Estimates from a network trained on simulations for materials that may not exist (not simulated directly):

| Crystal | Symmetry | System | Method | Remark | Result |
|---|---|---|---|---|---|
| Rb6ErAg3TeAs4 | P-1, triclinic | Te diffusion via vacancies, ion charge: 2, path: the easiest | ML-HSE06 on a learned potential's paths | - | E_m 1.33 eV |
| V3SiB3C | Cmc21 | - | ML-DFT (PBEsol) | - | G 190 GPa |
| SrAl2Se4 | I422, tetragonal | - | ML-r2SCAN and r2SCAN+rVV10 | - | static k value 9.0 |
| Bi4Na2O4Te3 | I4/mmm, tetragonal | - | ML-HSE06 hybrid DFT | - | estimated bandgap 0.45 eV |
| MgHf3Zn2 | P4/mmm, tetragonal | - | ML-r2SCAN meta-GGA | - | bulk elastic modulus 99 GPa |
| Mo–La–Sb metallic glass (36 at.% Mo, 27 at.% La and 37 at.% Sb) | - | - | ML-r2SCAN+rVV10 | a learned potential made the glass | formation energy relative to the pure elements -0.32 eV atom⁻¹ |
| Ru(0001)/bixbyite-structured Y2O3(110) interface | - | - | ML-r2SCAN+rVV10 with HSE06 band edges | - | n-type Schottky barrier height 2.41 eV |
| ErScCoSi2 | P4/nmm, tetragonal | (103) facet | ML-r2SCAN meta-GGA | - | work function Φ 3.85 eV |
| Pt3Cr on an amorphous HfSiO4 substrate, interfacial oxygen 2 nm⁻² | - | - | ML-r2SCAN meta-GGA | a learned potential made the glass | unrelaxed W_sep 1.34 J m⁻² |
| RbDyO2 | R-3m | Br on O's site | ML-r2SCAN with HSE06 band edges | further charges may be stable; 4f levels left out | (+/0) donor level above the valence band 5.02 eV |
| Pa2ZnAl3 | P63/mmc | - | ML-r2SCAN meta-GGA | - | heat of formation -0.34 eV atom⁻¹ |
| Au2AgV2 | R-3m | - | ML-r2SCAN meta-GGA | - | plasma energy ħω_p (r2SCAN) 3.62 eV |
| NaLiTi2Si4 | C2/m, monoclinic | - | ML-r2SCAN meta-GGA | - | heat of formation -0.38 eV atom⁻¹ |
| Pnma CsPbBr3(010) with a Cmc2_1 Cs2Se3(010) overlayer | - | - | ML-r2SCAN+rVV10 | this method failed a lab check | ideal work of separation 0.49 J m⁻² |
| Nb2Be3Si | Fmmm, orthorhombic | (111) facet | ML-r2SCAN meta-GGA | - | γ_surf 2.72 J m⁻² |
| a-TaHfLuOx (Ta:Hf:Lu = 61:27:12) | - | - | ML-r2SCAN meta-GGA | a learned potential made the glass | zero-frequency dielectric constant 17.7 |